Surrogate-model predictions

{"compound": "zircon, ZrSiO4", "system": "P on Si's site next to Ta on Zr's site", "method": "surrogate HSE06", "remark": "shallow levels aren't counted", "ε(+2/+1) measured down from the conduction band edge [eV]": 1.77}
{"compound": "fluorite CaF2", "system": "Mn_Ca-V_F pair", "method": "estimated HSE06", "remark": "shallow levels aren't counted", "transition level below conduction band (+2/+1) [eV]": 6.61}